1. Sr in the Ir matrix (T = 800 K): ML-r2SCAN free energy of solute segregation to grain boundaries -2.26 eV
2. ZnSbSe2 (Pnma), Sb on Se's site: ML-r²SCAN+rVV10 with HSE06 band edges (remark: further charges may be stable) acceptor ionization energy (0/-) 0.47 eV
3. indium monophosphide(10-10) (#186): ML-r2SCAN Ead of F using r²SCAN -0.37 eV
4. CaAu2Ge (#63): ML-HSE06 estimated Eg 0.00 eV
5. Sc8In8S3O21 (#62), temperature: 300: ML-r2SCAN mean κ_lat at room temperature with no phonon–isotope scattering (r2SCAN phonon BTE) 4.0 W/mK
6. trizinc tellurate (#5): ML-r2SCAN static dielectric constant κ 13.4
7. KMnCl4 (#15): ML-r²SCAN+U+rVV10 mh 5.9 m_0
8. Ta4SbSe (Cmmm): ML-r2SCAN estimated Eg 0.00 eV
9. La4Sb3Si3Br (#187): ML-r2SCAN estimated Eg 0.00 eV
10. gallium monosulfide (#194), Ru_S, under the most favorable growth conditions for the defect: ML-r²SCAN+rVV10 with HSE06 band edges (remark: further charges may be stable) E_form (EF at midgap) 2.77 eV
11. K2LiAlF6 (#166): ML-r2SCAN heat of formation -3.48 eV per atom
12. amorphous Hf61Ca20N19 oxide: ML-r²SCAN with HSE06's shift (remark: a learned potential made the glass; this method failed a lab check) estimated Tauc band gap 4.40 eV
13. Mg2CdO3(1 1 0) (#36): ML-r²SCAN+rVV10 ionization energy 5.94 eV
14. PbHfO3/BaTiO3 heterojunction, pseudomorphic on YInO3(001): an ML model of a dielectric-dependent hybrid + SOC (remark: this method failed a lab check) valence band step from BaTiO3 to PbHfO3 0.52 eV
15. ThCoGa (#189): ML-PBEsol + SOC bulk resistivity at room temperature 57 μΩ cm
16. glassy AsS (atomic ratio As:S = 53:47): ML-r²SCAN+D3 (remark: a learned potential made the glass) ΔE_form -0.01 eV per atom
17. AlV on top of ZrO2: ML-r2SCAN (remark: a learned potential made the glass; this method failed a lab check) gate electrode EWF 3.73 eV
18. Cr3Ag on top of Al2O3: ML-r2SCAN (remark: a learned potential made the glass) work of separation with slabs frozen at the interface geometry 0.92 J m-2
19. SrPrAlO4 (#107), Dy_Al, under the most favorable growth conditions for the defect: ML-r²SCAN with HSE06 band edges (remark: further charges may be stable) E_form (EF at midgap) 1.82 eV
20. Ti3NbCoMoO11 (#163): ML-HSE06 estimated Eg 1.51 eV
21. YH2(110)/NbC(100) interface: ML-r²SCAN+rVV10 (remark: this method failed a lab check) interfacial work of separation 1.68 J m-2
22. Lu3RuC (#221): ML-r²SCAN, quasi-harmonic to first order r²SCAN orientation-averaged coefficient of linear thermal expansion at room temperature 7.7 ppm/°C
23. TaS2(0001)/ZrCl2(0001) interface, coincidence cell 2: ML-r²SCAN+rVV10 (remark: this method failed a lab check) interfacial work of separation 0.39 J m-2
24. Cs4Bi3 (#220): ML-r²SCAN, quasi-harmonic to first order r²SCAN orientation-averaged coefficient of linear thermal expansion at room temperature 29.9 ppm/°C
25. Gd3ScO6 (R-3), interstitial Gd: ML-DD-RSH-CAM (remark: further charges may be stable) (+/0) CTL above the VBM 6.31 eV
26. Ga2SiSe (#122), Mg_Ga: an ML model of the study of a defect (r²SCAN, against HSE06's band edges) (remark: further charges may be stable) defect formation energy E_f (EF at midgap, most favorable chemical potentials) 1.71 eV
27. W3Si3C (Fd-3m), (211) surface: ML-PBEsol surface energy σ 1.95 J m-2
28. 1L-GaSe on a NiSi2(111) electrode: ML-r²SCAN+rVV10 unrelaxed interfacial cleavage energy 0.32 J m-2
29. Ba2As2O2Se3 (P-1): ML-r2SCAN (remark: without LO-TO splitting) highest phonon wavenumber at q = 0 (without LO–TO splitting) 746 cm-1
30. film of YCu5 on BAs(110): ML-r²SCAN with HSE06 band edges (remark: this method failed a lab check) φBn 1.48 eV
31. Ta in the W matrix (T = 400 K): ML-r2SCAN free energy of solute segregation to grain boundaries -0.27 eV
32. PtSi(100)/TeO2(101) interface: ML-r²SCAN+rVV10 (remark: this method failed a lab check) interfacial work of separation 1.61 J m-2